ML estimates for materials that may not exist (not calculations):

ML-r²SCAN gives Sb in Cu at 450 K a free energy of solute segregation to grain boundaries of -0.75 eV.
ML-HSE gives a (1 1 0) slab of orthorhombic WAlN3 [Ama2] (from the bulk band edges) an ionisation energy of 6.73 eV.
ML-r²SCAN predicts that a (0 0 1) slab of triclinic Ga2Sr3Cu2S2Cl6 [P-1] has an ionisation energy of 5.09 eV.
ML-r²SCAN gives monoclinic NbBi2YBa4O12 [P2/m] a predicted electronic band gap of 0.70 eV.